Sc2I2Cl (C2/m), (110)-oriented surface / ML-r²SCAN+rVV10 / γ_surf 0.16 J m-2
B3O3N (P21/m) / ML-DFT-r2SCAN / G 56 GPa
zircon-type gadolinium vanadate (110) on top of anti-PbCl2-type cesium sulfide (100) / ML-r²SCAN+rVV10 with HSE06 band edges (remark: 4f levels left out) / valence band offset of the film with respect to the substrate -3.70 eV
Sb6Te13 (P-3m1), (10-12)-oriented surface / an ML model of the study of adsorption in HSE06+D4 (starting from r²SCAN's structures) / adsorption energy ΔE_Cl calculated with HSE06+D4 -0.16 eV
ordered LaIn0.5Ga1.5 (Fmmm) / ML-DFT-r2SCAN / estimated VBM–CBM gap 0.00 eV
Co4RuGa5 (P4/mmm), neutral Co monovacancy, Co-rich / ML-DFT-r2SCAN / energy of formation 0.27 eV
NaBa2F5 (Pnma), at 300 K / ML-DFT-r2SCAN / lattice thermal conductivity κ_l in the absence of isotopic disorder 1.42 W/m·K
Zn2InGaO5 (P63/mmc), (11-20) surface / an ML model of the study of adsorption in HSE06+D4 (starting from r²SCAN's structures) / adsorption energy ΔE_H calculated with HSE06+D4 -0.41 eV
monolayer PdSe2 on ZrSiS / ML-r²SCAN+rVV10 / unrelaxed work of adhesion 0.28 J m-2
Tl2CdSiTe4 (I-42m) / ML-DFT-r2SCAN / estimated VBM–CBM gap 0.83 eV
W9Si (P4/mmm) / ML-DFT-r2SCAN / G 153 GPa
2L-SiAs2Te4 / ML-r²SCAN+rVV10 (remark: this method failed a lab check) / W_sep 0.341 J m-2
Gd3AuO6 (P-1) / ML-DFT-HSE06 / electronic contribution to the dielectric constant 4.45
amorphous silica/Lu3Ga interface / ML-DFT-r2SCAN (remark: a learned potential made the glass) / unrelaxed W_sep 3.11 J m-2
Tl2O (Fm-3m), neutral Tl vacancy, Tl-rich / ML-DFT-r2SCAN / energy of formation 1.02 eV
amorphous Al41La35As17Ta7 oxide / ML-DFT-r2SCAN (remark: a learned potential made the glass) / formation energy per atom -3.17 eV atom⁻¹